ML-r²SCAN gives Gd2MnZnAs2 [Imm2] a vibrational free energy F_vib at T = 600 K of -186 meV atom⁻¹.
ML-r2SCAN+rVV10 gives K3Sc2Cl9 [R-3c] a vibrational free energy F_vib at T = 600 K of -189 meV atom⁻¹.
ML-r²SCAN gives Zr2Be2Al9As8N5 [P1] a vibrational free energy F_vib at T = 600 K of -62 meV atom⁻¹.
ML-r2SCAN+rVV10 predicts that LiGaCl4 [P212121] has a vibrational free energy F_vib at T = 600 K of -159 meV atom⁻¹.